A fitted model's guesses for known or invented materials (not simulated directly).

ML-DFT (r2SCAN) gives SrMn2InGaP4S16 (space group P-1) (at 300 K) a four phonon percent of heat carrying phonons scattering of 15.9.